Properties predicted by machine learning (not first-principles results):

When rhombohedral Ga3 Ge1 Mn6 Ru6(10-14) surface [R-3m] is calculated with ML-PBEsol, the surface energy is 2.58 J/m².

When the (112) surface of BaSrCa4Ta4O16 [I-4c2] is calculated with ML-r²SCAN+U, the surface energy is 1.25 J/m².

When tetragonal ordered Sr1.5Ca0.5Mg(101) surface [P4/mmm] is calculated with ML-r2SCAN, the adsorption energy of H by r2SCAN is -0.76 eV.

We ran an ML model of the study of adsorption in HSE06+D4 (starting from r²SCAN's structures) on tetragonal Ir1 Ni1 Si4(101) surface [P4/mmm] and found that its adsorption energy of H by HSE06+D4 is -0.33 eV.

We ran ML-HSE06 on a learned potential's paths on O migration by the vacancy mechanism in KAsP2O8 [P-3] (charge: -2, path: the easiest) and found that its migration barrier is 1.00 eV.

When monoclinic Cl1 H3 I2 O24 S6 [P2/m] is calculated with ML-r²SCAN+rVV10, the bulk modulus is 19.4 GPa.

When monoclinic Ag4 Mo1 Na4 O16 W3 [P21] is calculated with ML-r2SCAN, the mean electron effective mass is 3.0 electron masses.

When La6TeAs3Se2S [P3m1] is calculated with ML-r2SCAN, the resistivity at 300 K is 44.0 μΩ cm.